Machine-learning estimates, not calculations

CuAu (001) (P4/mmm) deposited on BaCu$_2$O$_2$ (001) (I4$_1$/amd) / estimated r2SCAN+rVV10 (remark: this method failed a lab check: work of separation) / work of separation: 1.74 J/m²
C2/m Nb6C5(021) on P-3m1 Mg3Sb2(10-11) / estimated r2SCAN+rVV10 (remark: this method failed a lab check: work of separation) / work of separation: 1.81 J/m²
LiZn (100) (Fd$\bar{3}$m) deposited on W$_5$Si$_3$ (100) (I4/mcm) / estimated r2SCAN+rVV10 / work of separation: 2.4 J/m²
Pnma FeB(110) on Cmcm CaAg(010) / estimated r2SCAN+rVV10 / work of separation: 1.84 J/m²
Cu (111) (Fm$\bar{3}$m) deposited on KHoS$_2$ (0001) (R$\bar{3}$m) / estimated r2SCAN+rVV10 (remark: this method failed a lab check: work of separation) / work of separation: 0.34 J/m²
TaRu (111) (P4/mmm) deposited on Ta$_2$B (211) (I4/mcm) / estimated r2SCAN+rVV10 / work of separation: 4.94 J/m²
Ti$_5$Si$_4$ (101) (P4$_1$2$_1$2) deposited on P (010) (Cmce) / estimated r2SCAN+rVV10 (remark: this method failed a lab check: work of separation) / work of separation: 1.99 J/m²
YSi (001) (Cmcm) deposited on Mg$_2$Sn (111) (Fm$\bar{3}$m) / estimated r2SCAN+rVV10 (remark: this method failed a lab check: work of separation) / work of separation: 1.29 J/m²